ML-r2SCAN+rVV10 predicts that monolayer α-In2Se3 (tetrahedral In down) on Ru(11-20) has a rigid work of separation of 4.91 J m-2.
ML-r2SCAN+rVV10 predicts that monolayer Sb2Te3 on Bi(0001) has a rigid work of separation of 0.34 J m-2.
ML-r2SCAN+rVV10 gives monolayer MoSe2 on Pd(100) a rigid work of separation of 1.46 J m-2.
ML-r2SCAN+rVV10 predicts that monolayer SnO on CoSi2(110) has a rigid work of separation of 1.43 J m-2.
ML-r2SCAN+rVV10 gives ML antimony telluride/cobalt(0001) a rigid work of separation of 1.46 J m-2.
ML-r2SCAN+rVV10 gives ML WSi2N4/nickel(111) a rigid work of separation of 0.51 J m-2.
ML-r2SCAN+rVV10 predicts that ML antimony telluride/cobalt(10-10) has a rigid work of separation of 2.26 J m-2.
ML-r2SCAN+rVV10 predicts that ML platinum diselenide/scandium(0001) has a rigid work of separation of 3.81 J m-2.
ML-r2SCAN+rVV10 gives monolayer PbI2 on CoSi2(110) a rigid work of separation of 0.24 J m-2.
ML-r2SCAN+rVV10 predicts that monolayer GeSe on HfTe2 has a rigid work of separation of 0.31 J m-2.
ML-r2SCAN+rVV10 predicts that monolayer Bi2Se3 on As(0001) has a rigid work of separation of 0.28 J m-2.
ML-r2SCAN+rVV10 gives ML molybdenum disulfide/tantalum carbide (100) a rigid work of separation of 0.79 J m-2.